Properties predicted by machine learning (not simulated directly).

ML-r2SCAN + SOC gives ordered K0.8Cs0.2Br (#87) a linear spin-splitting coefficient for holes of 0.000 eV Å. ML-r2SCAN + SOC predicts that Cs2RbErCl6 (#225) has a linear spin-splitting coefficient for holes of 0.000 eV Å. ML-r2SCAN + SOC gives ThSnAs2H2O10 (#18) a linear spin-splitting coefficient for holes of 0.090 eV Å. ML-r2SCAN + SOC gives C22H24Te4S2 (P-1) a linear spin-splitting coefficient for holes of 0.000 eV Å.